Surrogate-model predictions

When As(0001) (R-3m)/TiAlN2(001) (P4/mmm) [rock salt (100)] is calculated with ML-r²SCAN+rVV10, the work of separation is 1.35 J/m².
When Hf(10-10) (P63/mmc)/CuInO2(11-20) (R-3m) is calculated with ML-r²SCAN+rVV10 (remark: this method failed a lab check: work of separation), the work of separation is 4.25 J/m².
We ran ML-r²SCAN+rVV10 on TiC(100) (Fm-3m)/MoC(10-10) (P-6m2) and found that its work of separation is 3.42 J/m².
When HfH2(101) (I4/mmm)/BiSe2(100) (C2/m) is calculated with ML-r²SCAN+rVV10 (remark: this method failed a lab check: work of separation), the work of separation is 1.8 J/m².
We ran ML-r²SCAN+rVV10 on FeB-type TiSi(210) with a Pd(111) overlayer (remark: this method has passed no lab check, and failed one on pairs that react) and found that its work of separation is 4.13 J/m².
When TiSe2(0001) (P-3m1)/As2Te3(001) (C2/m) is calculated with ML-r²SCAN+rVV10 (remark: this method failed a lab check: work of separation), the work of separation is 0.3 J/m².
When Cmcm HfGe2(010) on P-4m2 Si3Ge(110) [diamond structure (100)] is calculated with ML-r²SCAN+rVV10 (remark: this method failed a lab check: work of separation), the work of separation is 2.5 J/m².
We ran ML-r²SCAN+rVV10 on LuMg(110) (Pm-3m)/Cs2PbCl6(110) (Fm-3m) (remark: this method failed a lab check: work of separation) and found that its work of separation is 2.66 J/m².
We ran ML-r²SCAN+rVV10 on Pm-3m Ni3Si(100) on P63/mmc MoSe2(0001) (remark: this method failed a lab check: work of separation) and found that its work of separation is 1.68 J/m².
We ran ML-r²SCAN+rVV10 on Ti2GaC(0001) (P63/mmc)/ThO2(111) (Fm-3m) (remark: this method failed a lab check: work of separation) and found that its work of separation is 2.02 J/m².
We ran ML-r²SCAN+rVV10 on InBi(001) (P4/nmm)/BaAgSb(10-10) (P63/mmc) (remark: this method failed a lab check: work of separation) and found that its work of separation is 0.79 J/m².
We ran ML-r²SCAN+rVV10 on Pm-3n W(100) on R-3m SrSn2As2(0001) and found that its work of separation is 2.42 J/m².
We ran ML-r²SCAN+rVV10 on La(0001) (P63/mmc)/SiO2(101) (I-42d) (remark: this method failed a lab check: work of separation) and found that its work of separation is 2.71 J/m².
When Pt(100) (Fm-3m)/PbTe(110) (Fm-3m) is calculated with ML-r²SCAN+rVV10 (remark: this method failed a lab check: work of separation), the work of separation is 2.17 J/m².
We ran ML-r²SCAN+rVV10 on Sn-terminated orthorhombic perovskite-type SrSnO3(010) with a RuAl(110) overlayer (remark: this method failed a lab check: a work of adhesion's change between two substrates) and found that its work of separation is 2.43 J/m².
We ran ML-r²SCAN+rVV10 on Pm-3m TmMg(110) on Fm-3m LaMg3(110) and found that its work of separation is 2.02 J/m².
We ran ML-r²SCAN+rVV10 on Ir(111) (Fm-3m)/RuGa2(001) (Fddd) (remark: this method failed a lab check: work of separation) and found that its work of separation is 4.76 J/m².
We ran ML-r²SCAN+rVV10 on PtSb(10-10) (P63/mmc)/BaTiO3(110) (P4mm) (remark: this method failed a lab check: work of separation) and found that its work of separation is 0.68 J/m².
When Zr2InN(0001) (P63/mmc)/ScRh3(111) (Pm-3m) is calculated with ML-r²SCAN+rVV10, the work of separation is 4.83 J/m².
We ran ML-r²SCAN+rVV10 on Mg2Sn(110) (Fm-3m)/AlInAs2(100) (P-4m2) [zincblende (110)] and found that its work of separation is 0.87 J/m².
We ran ML-r²SCAN+rVV10 on NdGa2(10-12) (P6/mmm)/Gd2BiO2(001) (I4/mmm) and found that its work of separation is 2.39 J/m².
We ran ML-r²SCAN+rVV10 on Fd-3m LaMg2(111) on I4/mmm TiAl3(112) and found that its work of separation is 2.08 J/m².
We ran ML-r²SCAN+rVV10 on thortveitite-type Y2Si2O7(110) with a La(001) overlayer (remark: this method failed a lab check: a work of adhesion's change between two substrates) and found that its work of separation is 1.17 J/m².
We ran ML-r²SCAN+rVV10 on TaN(11-20) (P-6m2)/K2HgO2(110) (I4/mmm) (remark: this method failed a lab check: work of separation) and found that its work of separation is 3.62 J/m².